A fitted model's guesses for real and hypothetical materials (not simulated directly).

- monoclinic CaPtBr2(001) surface (P21/m): ML-r2SCAN+rVV10 surface energy γ 0.1 J m⁻²
- orthorhombic Al4CON2 (Pmn21): ML-GW (G0W0 from r2SCAN) predicted E_gap 5.2 eV